{"formula": "Ca3YZn3Cu", "sg": "P-43m", "xc": "ML-r2SCAN meta-GGA", "K0 [GPa]": 42.6}
{"formula": "TiAu4Al", "sg": "C2/m", "xc": "ML-r2SCAN meta-GGA", "plasma energy [eV]": 3.53}
{"formula": "Sr3InAs3(001) surface", "sg": "Cmce", "xc": "ML-r2SCAN meta-GGA", "E_surf [J/m²]": 0.50}
{"formula": "NaLa5Ni4W4O24", "sg": "Cm", "xc": "ML-r2SCAN+rVV10", "E_form [eV atom⁻¹]": -2.70}
{"formula": "HfN(100) (Fm-3m) on a RbPrSe2(10-14) (R-3m) substrate, lattice match 2", "xc": "ML-r2SCAN+rVV10", "remark": "this method failed a lab check", "interfacial work of separation [J/m²]": 0.83}
{"formula": "KTaO3/LaScO3 heterojunction, pseudomorphic on Ba0.5Pb0.5SnO3(001)", "xc": "an ML model of a dielectric-dependent hybrid + spin-orbit coupling", "remark": "this method failed a lab check", "conduction band lineup (LaScO3 measured from KTaO3) [eV]": 2.43}
{"formula": "Sr3TaTiAlO10", "sg": "P3", "xc": "ML-HSE06 hybrid DFT", "high-frequency dielectric constant": 3.90}
{"formula": "GdNbSiN4", "sg": "Cmcm", "xc": "ML-r2SCAN meta-GGA", "predicted E_gap [eV]": 0.17}
{"formula": "Ba2BePTe5", "sg": "Cmc21", "xc": "ML-r2SCAN+rVV10", "rigidity modulus [GPa]": 12.9}
{"formula": "LiReO4", "sg": "I41cd", "xc": "ML-r2SCAN meta-GGA", "average linear thermal expansivity at T = 300 K [ppm/K]": 24.2}
{"formula": "LaN(100) (Fm-3m) grown on C(100) (Fd-3m)", "xc": "ML-r2SCAN+rVV10 with HSE06 band edges", "valence band lineup (LaN measured from C) [eV]": 0.91}
{"formula": "KFeO2(SeO4)·H2O", "sg": "P21/c", "case": "(001) surface", "xc": "ML-r2SCAN meta-GGA", "E_surf [J/m²]": 0.35}